Machine-learning estimates, not calculations

When Y6WO12(01-12) (R-3) with a Nb2B3(010) (Cmcm) overlayer is calculated with ML-r2SCAN+rVV10 (remark: this method failed a lab check: work of separation), the work of separation is 1.7 J/m².

We ran ML-r2SCAN+rVV10 on KErTe2(10-14) (R-3m) with a RbCl(100) (Fm-3m) overlayer and found that its work of separation is 0.5 J/m².

When SnS2(0001) (P-3m1) with an InGaSb2(112) (P-4m2) [zincblende (110)] overlayer is calculated with ML-r2SCAN+rVV10, the work of separation is 0.2 J/m².

We ran ML-r2SCAN+rVV10 on Pnma IrSi(010) on P63/mmc Ti3AlC2(0001) and found that its work of separation is 5.2 J/m².

We ran ML-r2SCAN+rVV10 on Cd(0001) deposited on CaF2(110) (remark: this method failed a lab check: a work of adhesion's change between two substrates) and found that its work of separation is 0.4 J/m².

We ran ML-r2SCAN+rVV10 on Cmcm HfSi2(010) on R-3m Ti5Al2C3(0001) and found that its work of separation is 5.1 J/m².

We ran ML-r2SCAN+rVV10 on I4/mmm Y2BiO2(001) on R-3m NaRhO2(10-14) (remark: this method failed a lab check: work of separation) and found that its work of separation is 2.5 J/m².

When Pm-3m VTc(110) on I-42d AgGaS2(101) is calculated with ML-r2SCAN+rVV10 (remark: this method failed a lab check: work of separation), the work of separation is 2.5 J/m².

When LaAlO3(0001) (R-3c) with a NdAlO3(0001) (R-3c) overlayer is calculated with ML-r2SCAN+rVV10, the work of separation is 3.2 J/m².

When As2S3(010) (P2_1/c) with a HfIr3(100) (Pm-3m) overlayer is calculated with ML-r2SCAN+rVV10 (remark: this method failed a lab check: work of separation), the work of separation is 2.7 J/m².

When CaAl4O7(100) (C2/c) with a CrO2(101) (P4_2/mnm) overlayer is calculated with ML-r2SCAN+rVV10 (remark: this method failed a lab check: work of separation), the work of separation is 1.7 J/m².

When Pb(001) deposited on MgF2(110) is calculated with ML-r2SCAN+rVV10 (remark: this method failed a lab check: a work of adhesion's change between two substrates), the work of separation is 0.3 J/m².

When ZnSnSb2(110) (I-42d) with a Zr(10-11) (P6_3/mmc) overlayer is calculated with ML-r2SCAN+rVV10 (remark: this method failed a lab check: work of separation), the work of separation is 2.4 J/m².

When Tc(10-10) (P6_3/mmc) with a Ta2N(0001) (P-31m) overlayer is calculated with ML-r2SCAN+rVV10, the work of separation is 6.3 J/m².

When Cmcm Zr3AlN(001) on Fm-3m Rh(100) is calculated with ML-r2SCAN+rVV10, the work of separation is 5.1 J/m².

When Ir(100) (Fm-3m) with a Cr3C2(001) (Pnma) overlayer is calculated with ML-r2SCAN+rVV10, the work of separation is 6.6 J/m².